| crystal | space group | case | functional | result |
|---|---|---|---|---|
| Rh₇Sn₂Zn₄Hf₄ | P4/mmm, no. 123 | - | ML-DFT-r2SCAN | unscreened plasma energy of free electrons 3.29 eV |
| CsMgIrF6 | Imma | - | ML-r2SCAN+U shifted to the HSE06 gap | onset of direct absorption at 10 per μm 5.89 eV |
| Ru₂La₂BP₂ | C2/m, no. 12 | - | ML-DFT-r2SCAN | interband ε2 (3 eV) 12.7 |
| V3HfSb6 | R3 | - | ML-DFT-r2SCAN | elastic constant (C11) 145 GPa |
| Zr₃YF₁₅ | P1̄, no. 2 | - | ML-DFT-r2SCAN | density 4.22 g/cm³ |
| Zr6COSc2 | R3 | - | ML-DFT-r2SCAN | lowest plasma frequency 1.46 eV |
| Mg₂Ge₃In₂ | R3̄m, no. 166 | - | ML-DFT-r2SCAN | permittivity at 633 nm (ε2) 28.5 |
| SrCaVO₉Sb₂(111̄) slab | P2₁/c, no. 14 | from the bulk band edges | ML-DFT-HSE06 | electron affinity 3.67 eV |
| TiNb₂V₄Si₂Ru | P6̄2m, no. 189 | - | ML-DFT-r2SCAN | resistivity times mean free path along worst axis 25.7 ×10⁻¹⁶ Ω m² |
| Te4InSbN | Cmcm | - | ML-DFT-r2SCAN | resistivity times mean free path along best axis 18.2 ×10⁻¹⁶ Ω m² |
| Sn₂₅S₂₄ | Cm, no. 8 | - | ML-r2SCAN+rVV10 | density 4.97 g/cm³ |
| Sc5TiIn4 | P4/mmm | - | ML-DFT-r2SCAN | mean interband ε2 from 800 to 2500 nm 30.2 |
| C₁₁H₇Cl₃N₂O | P1̄, no. 2 | - | ML-r2SCAN+rVV10 shifted to the HSE06 gap | birefringence at long wavelengths 0.46 |
| MnHgTl₂Cl₆ | C2/m, no. 12 | - | ML-r2SCAN+U+rVV10 | hole mass (along c) 1.46 m_e |
| MgGe10Pd7Rh4Au5 | P3m1 | - | ML-DFT-r2SCAN | resistivity times mean free path along worst axis 34.0 ×10⁻¹⁶ Ω m² |
| ScTaO₄ (110) with a Pt (111) overlayer | - | - | ML-r2SCAN+rVV10 | shortest distance across 2.07 Å |